Estimates from a network trained on simulations for known or invented materials (not simulated directly)

formula & symmetry & case & functional & remark & result \\
\hline
KSbB$_2$O$_6$ & Pmn2$_1$ & K monovacancy, growth conditions most conducive to defect formation & ML-r²SCAN with HSE06 band edges & further charges may be stable & ΔH$_f$ (E$_F$ = E$_{VBM}$ + E$_g$/2) 1.02 eV \\
Li$_7$MgCu$_4$Ge$_3$Si & F222 & - & ML-r²SCAN+rVV10 & - & elastic shear modulus 49 GPa \\
In$_x$Al$_{1-x}$P (x = 0.5625)–Ge heterointerface, coherently strained to (001)-oriented GaAs & - & - & ML-HSE06 + SOC & this method failed a lab check & ΔE$_v$ (first layer relative to the second layer) -1.24 eV \\
Y$_2$MgPo$_4$ & Pnma & - & ML-r²SCAN+rVV10 & - & electron effective mass 0.61 m_0 \\
Pd$_2$Te & I4/mmm & single Pd ↔ Te site swap, charge: 0 & ML-DFT (r2SCAN) & - & ΔE for site exchange of a nearby atom pair 2.41 eV \\
interface between RhSn$_2$ and H-terminated diamond(111) & - & - & ML-r²SCAN with HSE06 band edges & this method failed a lab check & n-type barrier height 4.82 eV \\
CaGeP$_2$ & C2/c & substitutional F on the P site & ML-hybrid DFT (HSE06) & further charges may be stable & (+/0) charge transition level above the VBM 0.50 eV \\
amorphous Ta48Si38Sc14 oxide & - & - & ML-DFT (r2SCAN) & a learned potential made the glass & energy of formation -3.02 eV atom⁻¹ \\